# Properties predicted by machine learning (not simulated directly)

ML-RPBE run on Sn4NiSr (001) (space group Pmma) finished: adsorption energy of N by RPBE = 0.94 eV
ML-r2SCAN run on MgAg2SiTe4 (001) (space group I-42m) finished: adsorption energy of H2O by r2SCAN = -0.55 eV
ML-RPBE run on ordered Mg2Al0.25In0.75Pt9 (11-1) (space group C2) finished: adsorption energy of OH by RPBE = -0.09 eV
ML-RPBE run on SnCu5 (11-2) (space group C2/m) finished: adsorption energy of H by RPBE = -0.11 eV
an ML model of the study of adsorption in HSE06 (starting from r²SCAN's structures) run on Hf3GeC (130) (space group Cmcm) finished: adsorption energy of H by HSE06 = -1.47 eV
ML-r2SCAN run on B2Al4O9 (10-10) (space group P-3c1) finished: adsorption energy of F by r2SCAN = 0.42 eV
ML-RPBE run on PuNi2Sb (space group Pnma), (101) surface finished: adsorption energy of C by RPBE = 2.44 eV
ML-RPBE run on Mg2Ti3O (211) (space group P4_132) finished: adsorption energy of OH by RPBE = -2.30 eV
ML-RPBE run on Ir4Nd3Ge4 (121) (space group Immm) finished: adsorption energy of H by RPBE = -0.61 eV
an ML model of the study of adsorption in HSE06 (starting from r²SCAN's structures) run on Tl2SnP2O6 (space group P-3m1), (10-10) surface finished: adsorption energy of H by HSE06 = 0.43 eV
ML-RPBE run on SnTiMg2H4 (001) (space group Pmn2_1) finished: adsorption energy of H by RPBE = 0.08 eV
ML-RPBE run on Au3GdO6 (11-2) (space group C2/c) finished: adsorption energy of O by RPBE = 2.64 eV
an ML model of the study of adsorption in HSE06+D4 (starting from r²SCAN's structures) run on Np3NaCs4O12 (103) (space group I4/mmm) finished: adsorption energy of OH by HSE06+D4 = 0.96 eV
an ML model of the study of adsorption in HSE06+D4 (starting from r²SCAN's structures) run on rubidium bromate (11-20) (space group R3m) finished: adsorption energy of H by HSE06+D4 = 0.40 eV
an ML model of the study of adsorption in HSE06 (starting from r²SCAN+rVV10's structures) run on Ca3SiO (130) (space group Cmcm) finished: adsorption energy of O by HSE06 = -1.96 eV
an ML model of the study of adsorption in HSE06+D4 (starting from r²SCAN's structures) run on Pd5SbO (101) (space group I4/m) finished: adsorption energy of H by HSE06+D4 = -0.74 eV
ML-RPBE run on PdBe (space group Pnma), (011) surface finished: adsorption energy of N by RPBE = 0.10 eV
an ML model of the study of adsorption in HSE06 (starting from r²SCAN's structures) run on AgTe5 (100) (space group Cmcm) finished: adsorption energy of H by HSE06 = 0.36 eV
ML-r2SCAN run on Ir2Ga5TiCa2 (101) (space group P2/m) finished: adsorption energy of H2O by r2SCAN = -0.80 eV
ML-r2SCAN run on Cr23N6 (space group Fm-3m), (111) surface finished: adsorption energy of S by r2SCAN = -3.32 eV
ML-RPBE run on CuLaGeN (130) (space group P4/m) finished: adsorption energy of H by RPBE = -0.40 eV
ML-RPBE run on BNiSi (100) (space group I4_1md) finished: adsorption energy of S by RPBE = -1.22 eV
ML-r2SCAN run on fcc copper (100) finished: adsorption energy of S by r2SCAN = -1.63 eV
an ML model of the study of adsorption in HSE06 (starting from r²SCAN's structures) run on PdFeY2C (201) (space group P4/mmm) finished: adsorption energy of NH by HSE06 = -1.29 eV
an ML model of the study of adsorption in HSE06 (starting from r²SCAN+rVV10's structures) run on Sc2V2Ti4Ge4C3 (001) (space group C2/c) finished: adsorption energy of Cl by HSE06 = -2.49 eV
ML-RPBE run on TbMn4P3 (space group P4/mmm), (114) surface finished: adsorption energy of H by RPBE = -0.40 eV
ML-RPBE run on Al3CeGe3 (2-1-13) (space group R-3) finished: adsorption energy of C by RPBE = 3.05 eV
ML-RPBE run on copper(II) selenide (0001) (space group P3m1) finished: adsorption energy of H by RPBE = -0.02 eV
ML-BEEF-vdW, on RPBE's structures run on hafnium carbonate (100) (space group Pa-3) finished: adsorption energy of O by BEEF-vdW = 2.70 eV
an ML model of the study of adsorption in HSE06 (starting from r²SCAN+rVV10's structures) run on Sn2AgSb3 (010) (space group Cc) finished: adsorption energy of HCOO by HSE06 = -1.00 eV
ML-RPBE run on AlZnAsTe (010) (space group Pca2_1) finished: adsorption energy of H by RPBE = 1.41 eV
ML-RPBE run on Cu2CoGeAs3 (010) (space group Pc) finished: adsorption energy of OH by RPBE = 0.14 eV